Estimates, from a fitted model

For each compound: ML-estimated band gap [electron-volts]; ML-estimated highest phonon frequency [cm⁻¹]; ML-estimated static dielectric constant; ML-estimated melting temperature [K]
tetragonal Cs6SI4 (space group P4/mnc, #128) = 3.79, 150, 6.6, 881
Fe2Si0.7Ge0.3O4 = 3.07, 950, 9.4, 1571
Sr2ZnBr2O2 = 3.55, 470, 10.8, 1270
Ca0.75Mn2Zn0.25P2 = 0.87, 360, 17.7, 1531
tetragonal Pr1.6Ce6.4Sb2S15 (space group I4_1cd, #110) = 1.79, 330, 23.0, 1689
Ga2SnPbSe6 = 1.69, 280, 18.6, 989
monoclinic GePRh (space group Cc, #9) = 0.70, 400, 26.4, 1415
Na0.7Li1.3PtO3 = 2.16, 600, 11.0, 1328